C₆H₁₂P₆O₂N₈Cl₆ [P-1, no. 2] / ML-r²SCAN+rVV10 / shear modulus μ: 6.1 GPa
Cu3CoV4O14 [P1] / ML-r²SCAN+U / shear modulus μ: 33.6 GPa
Al2 Co1 Pt3 [P-62m, no. 189] / ML-r²SCAN / shear modulus μ: 72 GPa
Nb2 O6 W1 [P-31m, no. 162] / ML-r²SCAN+rVV10 / shear modulus μ: 106 GPa
Al5 B16 Hg2 Ta5 Tl2 [Pm, no. 6] / ML-r²SCAN / shear modulus μ: 58 GPa
Au1 Bi1 S2 [R-3m, no. 166] / ML-r²SCAN / shear modulus μ: 10.3 GPa
Al2 Ca2 Nb3 Si2 [Immm, no. 71] / ML-r²SCAN / shear modulus μ: 53 GPa
Ge1 Ni1 Pt1 Rh1 [Fmmm, no. 69] / ML-r²SCAN / shear modulus μ: 75 GPa